{"formula": "NaSnSi₂O₆", "sg": "P1̄, triclinic", "xc": "ML-HSE", "high-frequency dielectric constant ε∞": 2.94}
{"formula": "sodium aurate", "sg": "I4₁/amd, tetragonal", "xc": "ML-HSE", "high-frequency dielectric constant ε∞": 4.18}
{"formula": "GdScO3", "sg": "Imma", "xc": "ML-r²SCAN", "high-frequency dielectric constant ε∞": 4.58}
{"formula": "thoreaulite (SnTa₂O₆)", "xc": "ML-r²SCAN", "high-frequency dielectric constant ε∞": 5.58}
{"formula": "In3Ga2B3Sb4As4", "sg": "P2/m", "xc": "ML-HSEsol", "high-frequency dielectric constant ε∞": 12.4}
{"formula": "Zr₃Ti₃N₈", "sg": "P6₃/m, hexagonal", "xc": "ML-r²SCAN", "ε_elec from r2SCAN": 12.1}
{"formula": "CrAsO4", "sg": "Cmcm", "xc": "ML-HSE", "high-frequency dielectric constant ε∞": 3.77}
{"formula": "Bi₂FeAlO₆", "sg": "R3, rhombohedral", "xc": "ML-HSE", "high-frequency dielectric constant ε∞": 5.62}
{"formula": "SrCa₄O₅", "sg": "R3̄m, rhombohedral", "xc": "ML-HSE", "high-frequency dielectric constant ε∞": 3.37}
{"formula": "CaTiSb2O8", "sg": "Immm", "xc": "ML-r²SCAN", "ε_elec from r2SCAN": 4.51}
{"formula": "TlAg₃S₂", "sg": "P4̄3n, cubic", "xc": "ML-r²SCAN", "ε_elec from r2SCAN": 9.3}
{"formula": "LaMo₃(AlO₃)₄", "sg": "R32, rhombohedral", "xc": "ML-r2SCAN+U and HSE06", "high-frequency dielectric constant ε∞": 4.37}
{"formula": "ZnCaF₄", "sg": "P1̄, triclinic", "xc": "ML-r²SCAN", "high-frequency dielectric constant ε∞": 2.26}
{"formula": "Ba2Be2CdSi2P6", "sg": "I-4", "xc": "ML-HSE", "high-frequency dielectric constant ε∞": 8.8}
{"formula": "Li2ThF6", "sg": "Cccm", "xc": "ML-r²SCAN", "high-frequency dielectric constant ε∞": 2.33}
{"formula": "Cu₃W₂O₈", "sg": "P1̄, triclinic", "xc": "ML-r²SCAN", "high-frequency dielectric constant ε∞": 7.48}
{"formula": "K₂In₅BS₇", "sg": "Pmc2₁, orthorhombic", "xc": "ML-r²SCAN", "high-frequency dielectric constant ε∞": 5.92}
{"formula": "ZnAl₂SiN₄", "sg": "Pmn2₁, orthorhombic", "xc": "ML-r²SCAN", "ε_elec from r2SCAN": 4.46}
{"formula": "BiH₁₈C₁₄SO₁₀", "sg": "P2₁/c, monoclinic", "xc": "ML-r²SCAN", "ε_elec from r2SCAN": 3.02}
{"formula": "CsAl₂(PO₄)₂F·4H₂O", "sg": "Pba2, orthorhombic", "xc": "ML-r²SCAN", "ε_elec from r2SCAN": 2.39}
{"formula": "monoclinic Rb₂KYF₆", "xc": "ML-HSE06, on the structure from r2SCAN", "ion-clamped dielectric constant from the HSE06 hybrid functional": 1.93}
{"formula": "ZnCaS₂", "sg": "P4̄m2, tetragonal", "xc": "ML-r2SCAN+rVV10 and HSE06", "high-frequency dielectric constant ε∞": 4.36}
{"formula": "NiSiF₆·4H₂O", "sg": "P2₁/c, monoclinic", "xc": "ML-HSE", "high-frequency dielectric constant ε∞": 2.07}
{"formula": "iron(III) oxide bromide", "sg": "F222, orthorhombic", "xc": "ML-r2SCAN+U and HSE06", "high-frequency dielectric constant ε∞": 4.38}
{"formula": "KLi₃Hg₂S₄", "sg": "Cmcm, orthorhombic", "xc": "ML-r²SCAN", "ε_elec from r2SCAN": 4.74}
{"formula": "LuY(BO₃)₂", "sg": "R3̄, rhombohedral", "xc": "ML-r²SCAN", "high-frequency dielectric constant ε∞": 3.25}
{"formula": "BeGaAl2GeN5", "sg": "C2221", "xc": "ML-r²SCAN", "ε_elec from r2SCAN": 4.77}
{"formula": "Ba₂Si₅N₈", "sg": "Pmn2₁, orthorhombic", "xc": "ML-r²SCAN", "high-frequency dielectric constant ε∞": 4.58}
{"formula": "H22C17N6O3", "sg": "P213", "xc": "ML-r²SCAN", "ε_elec from r2SCAN": 2.56}
{"formula": "Cs₆SeS₂", "sg": "P31m, trigonal", "xc": "ML-r²SCAN", "high-frequency dielectric constant ε∞": 3.48}
{"formula": "La₆Ga₂Se₉S₃", "sg": "Cmc2₁, orthorhombic", "xc": "ML-r2SCAN and r2SCAN+rVV10", "high-frequency dielectric constant ε∞": 7.24}
{"formula": "AgSbP₂Se₆", "sg": "R3̄, rhombohedral", "xc": "ML-HSE06, on the structure from r2SCAN+rVV10", "ion-clamped dielectric constant from the HSE06 hybrid functional": 9.1}